Learned estimates of DFT results for known or invented materials.

Pr2Se5Zr (Pnma, no. 62) by ML-r2SCAN+rVV10 => mean κ_lat at room temperature with no phonon–isotope scattering (r2SCAN phonon BTE) 2.0 W/mK
Mg2O6PTa (R3, no. 146), 300 K by ML-r2SCAN+U => phonon thermal conductivity of the isotopically pure crystal 6 W/mK
Ba4O10Zr3 (I4/mmm, no. 139), 300 K by ML-DFT (r2SCAN) => phonon thermal conductivity of the isotopically pure crystal 3.2 W/mK
α-BeBr2, 300 K by ML-r2SCAN+rVV10 => phonon thermal conductivity of the isotopically pure crystal 2.5 W/mK
In2KNaSe8Zn4 (I-42m, no. 121) by ML-DFT (r2SCAN) => mean κ_lat at room temperature with no phonon–isotope scattering (r2SCAN phonon BTE) 1.6 W/mK
Rb3USn2S6 (C2/m) by ML-r2SCAN+rVV10 => mean κ_lat at room temperature with no phonon–isotope scattering (r2SCAN phonon BTE) 1.1 W/mK
I3LiMn (R-3, no. 148), 300 K by ML-r2SCAN+U => phonon thermal conductivity of the isotopically pure crystal 0.9 W/mK
LiY2CuSe4 (R3m), at 300 K by ML-r2SCAN+rVV10 => phonon thermal conductivity of the isotopically pure crystal 2.5 W/mK